1. CaFe2O4-type strontium indate: ML-DD-RSH-CAM with spin-orbit coupling estimated energy gap 4.71 eV